These calculated values have been blurred a little, so none is exact

## 4H-SiC in P63mc, B on Si's site
approximate HSE06 hybrid DFT results
transition level ε(-/0) measured from the VBM: 0.34 eV

## gallium antimonide-I, defect pair of a Be-on-Ga substitution and a Ga antisite on the Sb site
approximate HSE06 hybrid DFT results
remark: Ga_Sb(0) may not be converged
pair binding energy (> 0 is attractive) for (Be<sub>Ga</sub>–Ga<sub>Sb</sub>)<sup>-</sup> formed from Be<sub>Ga</sub><sup>-</sup> + Ga<sub>Sb</sub><sup>0</sup>: 0.17 eV

## rock-salt magnesium oxide, defect pair of a B-on-Mg substitution and a Li-on-Mg substitution
approximate HSE06 hybrid DFT results
pair binding energy (> 0 is attractive) for neutral pair from neutral constituents: 6.28 eV

## beta-Ga2O3 in C2/m, C on O's site next to Ti on Ga's site
approximate HSE06 hybrid DFT results
pair binding energy (> 0 is attractive) for neutral pair from neutral constituents: 0.76 eV

## romarchite (tin monoxide), defect pair of an In-on-Sn substitution and an In-on-Sn substitution
approximate HSE06 hybrid DFT results
pair binding energy (> 0 is attractive) for (In<sub>Sn</sub>–In<sub>Sn</sub>)<sup>0</sup> formed from In<sub>Sn</sub><sup>-</sup> + In<sub>Sn</sub><sup>-</sup> + 2 h⁺: 0.94 eV

## HfO<sub>2</sub> (hafnium oxide) in Pca2<sub>1</sub>, defect pair of a F-on-O substitution and a La-on-Hf substitution
approximate HSE06 hybrid DFT results
remark: the host may rearrange around F_O–La_Hf(+2)
transition level ε(+/2+) measured down from the CBM: 5.12 eV

## cubic diamond (carbon), defect pair of a substitutional B atom and a substitutional B atom
approximate HSE06 hybrid DFT results
transition level ε(-/0) measured from the VBM: 1.28 eV

## zinc-blende ZnTe, interstitial La diffusion, triply positive
approximate r2SCAN meta-GGA results
remark: The r2SCAN search in the smaller supercell gave a path whose top lies 0.3 eV above this path's highest saddle in that same cell
migration barrier in all three dimensions: 0.89 eV